Output of a DFT surrogate

ML-DFT-HSE06 run on monoclinic InSeI (space group P2_1/c) finished: static dielectric constant ε0 = 9.0
ML-HSE06 + SOC run on Al0.6875Ga0.3125As0.6875P0.3125–Ga0.875Al0.125P heterointerface, strained to GaAs (110) (remark: this method failed a lab check) finished: conduction band lineup (Al0.125Ga0.875P measured from Al0.6875Ga0.3125As0.6875P0.3125) = -0.06 eV